Surrogate-model predictions

compound; system; functional; remark; (4+/3+) level relative to the valence band maximum [eV]
baddeleyite-type hafnium dioxide; Cu interstitial paired with the vanadium interstitial; ML-estimated DFT-HSE06; shallow levels aren't counted; 2.31